Surrogate-model predictions

- VIr3 (100) on top of NbSb2 (10-1): ML-estimated r2SCAN+rVV10 work of separation 3.13 J/m²
- LaCu2 (10-11) on top of MnPd (001): ML-estimated r2SCAN+rVV10 work of separation 2.66 J/m²
- RuO2 (101) on top of PtTe (0001): ML-estimated r2SCAN+rVV10 work of separation 0.63 J/m²
- BPO4 (100) on top of Ba2ZnAs2 (010): ML-estimated r2SCAN+rVV10 work of separation 0.59 J/m²
- Au (111) on top of K2SO4 (100): ML-estimated r2SCAN+rVV10 (remark: this method failed a lab check: work of separation) work of separation 0.3 J/m²
- Sr2Ru3O10 (10-1) on top of LuS (100): ML-estimated r2SCAN+rVV10 work of separation 4.17 J/m²
- LaCuO3 (01-12) on top of K2Se3 (010): ML-estimated r2SCAN+rVV10 (remark: this method failed a lab check: work of separation) work of separation 1.08 J/m²
- rhombohedral MoS2 (0001) on top of InSb (100): ML-estimated r2SCAN+rVV10 work of separation 0.28 J/m²
- P63/mmc AuSn(10-10) on P-3m1 BaMg2P2(0001): ML-estimated r2SCAN+rVV10 (remark: this method failed a lab check: work of separation) work of separation 0.91 J/m²
- Mo2B (001) on top of tetragonal YSi2 (001): ML-estimated r2SCAN+rVV10 work of separation 5.31 J/m²
- Pa-3 PdAs2(110) on Pnma SrZrO3(001): ML-estimated r2SCAN+rVV10 (remark: this method failed a lab check: work of separation) work of separation 1.14 J/m²
- Ti3AlC2 (0001) on top of AlP (111)A: ML-estimated r2SCAN+rVV10 (remark: this method failed a lab check: work of separation) work of separation 3.15 J/m²
- Pm-3m CoAl(110) on F-43m TbNiSb(110): ML-estimated r2SCAN+rVV10 (remark: this method failed a lab check: work of separation) work of separation 2.51 J/m²
- Mo (110) on top of TbZn (111): ML-estimated r2SCAN+rVV10 work of separation 3.48 J/m²
- ErSb (100) on top of Cr3C2 (001): ML-estimated r2SCAN+rVV10 work of separation 2.45 J/m²
- CrI3 (0001) on top of LaOF (101): ML-estimated r2SCAN+rVV10 work of separation 0.3 J/m²
- TiC (100) on top of CaPtO3 (011): ML-estimated r2SCAN+rVV10 (remark: this method failed a lab check: work of separation) work of separation 2.65 J/m²
- cubic NbN (100) on top of BAs (100): ML-estimated r2SCAN+rVV10 (remark: this method failed a lab check: work of separation) work of separation 1.91 J/m²
- R32 Ni3Se2(01-12) on R-3m Ca2PI(10-14): ML-estimated r2SCAN+rVV10 (remark: this method failed a lab check: work of separation) work of separation 0.65 J/m²
- Pm-3m AuZn(111) on P-3m1 CaMg2As2(10-11): ML-estimated r2SCAN+rVV10 (remark: this method failed a lab check: work of separation) work of separation 1.36 J/m²
- Cu3Au (111)/rock salt-type ZrC (001) interface: ML-estimated r2SCAN+rVV10 (remark: this method has passed no lab check, and failed one on pairs that react) work of separation 2.18 J/m²
- Pnnm FeAs2(001) on Pbcm CaNb2O4(010): ML-estimated r2SCAN+rVV10 work of separation 1.39 J/m²
- CoAl (110) on top of Cs2TeBr6 (111): ML-estimated r2SCAN+rVV10 (remark: this method failed a lab check: work of separation) work of separation 0.33 J/m²
- Sr2Nb5O9 (001) on top of BaCu2O2 (001): ML-estimated r2SCAN+rVV10 (remark: this method failed a lab check: work of separation) work of separation 1.96 J/m²
- Os (10-11) on top of tetragonal MoO2 (100): ML-estimated r2SCAN+rVV10 work of separation 2.76 J/m²
- R-3m LiRhO2(0001) on 4H SiC(0001)A: ML-estimated r2SCAN+rVV10 work of separation 3.14 J/m²
- Ta2B (001) on top of ScRh3 (100): ML-estimated r2SCAN+rVV10 work of separation 6.34 J/m²
- I4/mcm Ir3Si(001) on P6/mmm ScB2(11-20): ML-estimated r2SCAN+rVV10 work of separation 5.27 J/m²
- Nb21S8 (110) on top of ZrH2 (101): ML-estimated r2SCAN+rVV10 work of separation 2.95 J/m²
- P63/mmc InGaO3(0001) on Pm-3m CsAu(110): ML-estimated r2SCAN+rVV10 work of separation 0.73 J/m²
- Ta2O5 (111) on top of CdF2 (111): ML-estimated r2SCAN+rVV10 work of separation 1.28 J/m²
- Im-3m Mo(110) on R-3m Bi2Te2Se(0001): ML-estimated r2SCAN+rVV10 (remark: this method failed a lab check: work of separation) work of separation 1.82 J/m²